# A fitted model's guesses for real and hypothetical materials (not first-principles results)

largely disordered Zr3Zn on amorphous HfO2 with 7 O/nm² between them | ML-DFT-r2SCAN (remark: a learned potential made the glass) | unrelaxed interfacial separation energy per unit area 3.45 J m-2